# Predictions of a model fitted to DFT for known or invented materials (not simulated directly)

When the tantalum titanium copper oxide Ta3Ti6CuO19 (P-3) is calculated with ML-GW (G₀W₀@r2SCAN), the predicted band gap is 1.23 eV.
We ran ML-HSE06 hybrid DFT on Cs4Ge3Li3Pb3RbSn2 (Ibca) and found that its predicted band gap is 1.22 eV.
We ran ML-HSE06 hybrid DFT on the cesium titanium selenide CsTi5Se8 (C2/m) and found that its predicted band gap is 0.69 eV.
When BCl12Gd6 (R-3) is calculated with ML-HSE06 hybrid DFT, the predicted band gap is 0.18 eV.
When FeOI (Pmmn) is calculated with ML-HSE06 hybrid DFT, the predicted band gap is 1.25 eV.
We ran ML-HSE06 hybrid DFT on Ag16AlB7Ga8O32 (I-4) and found that its predicted band gap is 1.78 eV.
When the praseodymium scandium indium oxide PrSc15In16O48 (R3) is calculated with ML-HSE06 hybrid DFT (remark: 4f levels left out), the predicted band gap is 4.78 eV.
When PdSe2 (Pbca) is calculated with ML-HSE06 hybrid DFT, the predicted band gap is 0.61 eV.